Machine-learning estimates, not calculations

Compound & Space group & System & Functional & Remark & Result \\
\hline
HZO & Pc & defect pair of a magnesium dopant on a zirconium site and an aluminum dopant on a hafnium site (MgZr–AlHf), ordered alloy & ML-predicted HSE06 hybrid DFT & - & binding energy Eb for neutral defects (positive if bound) 1.33 eV \\
rhombohedral perovskite lanthanum aluminate & - & defect pair of a strontium dopant on a lanthanum site and a germanium dopant on an aluminum site (SrLa–GeAl) & ML-predicted HSE06 hybrid DFT & shallow levels aren't counted & transition level ε(0/+1) measured down from the CBM 5.26 eV \\
hafnium oxide & Pca2₁ & defect pair of a nitrogen dopant on an oxygen site and a lutetium dopant on a hafnium site (NO–LuHf) & estimated HSE06 hybrid DFT & shallow levels aren't counted & transition level ε(−1/0) measured from the VBM 2.15 eV \\
alpha-alumina & R3̄c & defect pair of the oxygen vacancy and a sodium dopant on an aluminum site (VO–NaAl) & ML-HSE06 hybrid DFT & - & binding energy Eb for Na(Al)⁰ + V(O)⁺² ⇌ (Na(Al)–V(O))⁺² (positive if bound) 1.57 eV \\
wurtzite GaN & P63mc & Be on Ga's site next to interstitial Ga & ML-HSE06 hybrid DFT & - & binding energy Eb for Be(Ga)⁻¹ + Gaᵢ⁺¹ ⇌ (Be(Ga)–Gaᵢ)⁰ (positive if bound) 2.3 eV \\
MgO & Fm-3m & Li on Mg's site next to interstitial N & ML-predicted HSE06 hybrid DFT & shallow levels aren't counted & transition level ε(+1/+2) measured from the VBM 0.77 eV \\
rutile germanium dioxide & - & defect pair of a lanthanum dopant on a germanium site and a hafnium dopant on a germanium site (LaGe–HfGe) & ML-HSE06 hybrid DFT & - & binding energy Eb for Hf(Ge)⁰ + La(Ge)⁰ ⇌ (Hf(Ge)–La(Ge))⁰ (positive if bound) 0.25 eV \\
rutile titanium dioxide & - & defect pair of a scandium dopant on a titanium site and a rhenium dopant on a titanium site (ScTi–ReTi) & ML-estimated HSE06 hybrid DFT & - & binding energy Eb for Re(Ti)⁰ + Sc(Ti)⁻¹ ⇌ (Re(Ti)–Sc(Ti))⁻¹ (positive if bound) 0.12 eV \\
cassiterite (tin dioxide) & - & defect pair of a magnesium dopant on a tin site and a lithium dopant on a tin site (MgSn–LiSn) & ML-predicted HSE06 hybrid DFT & shallow levels aren't counted & transition level ε(0/+1) measured from the VBM 0.56 eV \\
IGZO & P2/m & defect pair of a lutetium dopant on an indium site and a lithium dopant on a gallium site (LuIn–LiGa), ordered alloy & ML-HSE06 hybrid DFT & shallow levels aren't counted & transition level ε(−1/0) measured down from the CBM 2.19 eV \\
2H-tungsten diselenide & - & defect pair of a niobium dopant on a tungsten site and a calcium dopant on a tungsten site (NbW–CaW) & ML-estimated HSE06 hybrid DFT & shallow levels aren't counted & transition level ε(−2/−1) measured from the VBM 0.85 eV \\
silicon & - & defect pair of a single vacancy and substitutional palladium (VSi–PdSi) & ML-HSE06 hybrid DFT & - & binding energy Eb for Pd(Si)⁰ + V(Si)⁻¹ ⇌ (Pd(Si)–V(Si))⁻¹ (positive if bound) 3.07 eV \\
bixbyite indium oxide & Ia3̄ & defect pair of an interstitial potassium atom and a carbon dopant on an oxygen site (Kᵢ–C(O)) & ML-predicted HSE06 hybrid DFT & - & binding energy Eb for Fermi energy at the conduction band edge (positive if bound) 0.07 eV \\
wurtzite BeO & P63mc & Zn on Be's site next to interstitial Cl & estimated HSE06 hybrid DFT & shallow levels aren't counted & transition level ε(0/+1) measured from the VBM 4.88 eV \\
gallium arsenide & - & defect pair of an interstitial copper atom and a tin dopant on a gallium site (Cuᵢ–Sn(Ga)) & ML-HSE06 hybrid DFT & - & binding energy Eb for Fermi energy at the conduction band edge (positive if bound) 0.5 eV \\
β-gallium oxide & C2/m & defect pair of an interstitial potassium atom and the oxygen vacancy (Kᵢ–V(O)) & ML-estimated HSE06 hybrid DFT & - & binding energy Eb for neutral defects (positive if bound) 0.22 eV \\